Approximate values from a learned model for materials that may not exist.

double perovskite Sr2CoNbO6 (space group Fm-3m) / ML-r²SCAN+U / high-frequency dielectric constant 5.59
Al5Zn15Cu4 (space group C2), aluminum vacancy hopping, path: the easiest / ML-r²SCAN on a learned potential's paths / migration energy 1.05 eV
Na2BaGeO4 (space group I-42m) / ML-HSE06 / estimated band-gap energy 5.30 eV
Cd2Sn2GeTe3SeS (space group P3m1) / ML-r²SCANh / total (electronic + ionic) dielectric constant 52.5